Surrogate-model predictions

Crystal, Method, Remark, Work of separation [J m⁻²]
tetragonal NbP (101)/orthorhombic SrGa2Te4 (010) junction, surrogate r2SCAN+rVV10, this method failed a lab check: work of separation, 0.89
cubic AlP (100)/tetragonal InGaP2 (112) [zincblende (110)] junction, surrogate r2SCAN+rVV10, -, 1.49
monoclinic As2Te3 (001)/rhombohedral KSmS2 (0001) junction, surrogate r2SCAN+rVV10, -, 0.28
AgMg(110) on Al2O3(11−20) (corundum structure), surrogate r2SCAN+rVV10, this method failed a lab check: a work of adhesion's change between two substrates, 1.08
orthorhombic PdF4 (100)/orthorhombic PtF4 (010) junction, surrogate r2SCAN+rVV10, -, 1.86
L12 ThRh3 (110)/cubic KZnF3 (110) junction, surrogate r2SCAN+rVV10, this method failed a lab check: work of separation, 1.42
hexagonal Ti (0001)/rhombohedral Ga2O3 (0001) junction, surrogate r2SCAN+rVV10, this method failed a lab check: work of separation, 3.08
tetragonal TiGa3 (112)/tetragonal ZrO2 (001) junction, surrogate r2SCAN+rVV10, this method failed a lab check: work of separation, 1.47
hexagonal GaS (0001)/orthorhombic Y3TaO7 (110) junction, surrogate r2SCAN+rVV10, -, 0.5
Pm-3m CoAl(110) on P21/c LaTaO4(001), surrogate r2SCAN+rVV10, this method failed a lab check: work of separation, 0.89
hexagonal HfB2 (0001)/cubic ZrMo2 (111) junction, surrogate r2SCAN+rVV10, -, 7.48
monoclinic ZrSe3 (001)/rhombohedral GeTe (11-20) junction, surrogate r2SCAN+rVV10, -, 0.32
Mn5Si3-type Y5Si3 (10-10)/NaCl-type ThSe (100) junction, surrogate r2SCAN+rVV10, -, 1.55
cubic Cu3Au (100)/cubic ZrOS (100) junction, surrogate r2SCAN+rVV10, this method failed a lab check: work of separation, 1.85
hexagonal Sm (0001)/B2 TiTc (100) junction, surrogate r2SCAN+rVV10, -, 3.95
cubic Mo3Ga (110)/face-centered cubic Ag (111) junction, surrogate r2SCAN+rVV10, -, 2.88
orthorhombic SrZrO3 (001)/cubic CdS (110) junction, surrogate r2SCAN+rVV10, -, 1.18
tetragonal CdZnTe2 (001) [zincblende (100)]/rhombohedral CsGeI3 (11-20) junction, surrogate r2SCAN+rVV10, -, 0.19
orthorhombic NiGe (001)/hexagonal Re (0001) junction, surrogate r2SCAN+rVV10, -, 3.44
orthorhombic Sr2Nb2O7 (010)/tetragonal InGaP2 (112) [zincblende (110)] junction, surrogate r2SCAN+rVV10, -, 0.87
Pm-3m HfRu(100) on C2/c Cu6Sn5(001), surrogate r2SCAN+rVV10, -, 3.73
Pt (001) on top of NiSi (111) (MnP structure), surrogate r2SCAN+rVV10, "this method has passed no lab check, and failed one on pairs that react", 4.38
Pm-3m PrB6(111) on I4/mcm Ta5Ge3(101), surrogate r2SCAN+rVV10, -, 2.98
cubic LaPt2 (111)/palmierite-type Ba3V2O8 (0001) junction, surrogate r2SCAN+rVV10, this method failed a lab check: work of separation, 1.75